Properties predicted by machine learning for possibly hypothetical materials (not calculations)

| compound | space group | method | remark | dE_g/dP [meV/GPa] |
|---|---|---|---|---|
| Mg4Zn2Te3Se3 | P21212 | ML-r2SCAN+rVV10 | - | 79 |
| triclinic H3B7O12 | P-1 | ML-DFT (r2SCAN) | - | 107 |
| tetragonal SrAu2Se2 (strontium gold selenide) | I41/amd | ML-r2SCAN+rVV10 | - | -104 |
| LaAgSnSe3 | Cmcm | ML-DFT (r2SCAN) | - | -47 |
| monoclinic AgAuSiSe3 | Cc | ML-r2SCAN+rVV10 | - | -51 |
| monoclinic NaScSe2 (sodium scandium selenide) | P2/m | ML-DFT (r2SCAN) | - | -37 |
| monoclinic Ba15Si4Sb7P | Pm | ML-r2SCAN+rVV10 | - | -20 |
| monoclinic DyTaFe5MoO13 | C2/c | ML-r2SCAN+U | 4f levels left out | -8 |
| CdCrSi2O6 | C2/c | ML-r2SCAN+U | - | -10 |
| Ba4ZrN4 | P-1 | ML-DFT (r2SCAN) | - | 11 |
| cubic sodium hexachlorotitanate(IV) | Fm-3m | ML-r2SCAN+rVV10 | - | -35 |
| Pb2CoMnO6 | C2/m | ML-r2SCAN+U | - | 0 |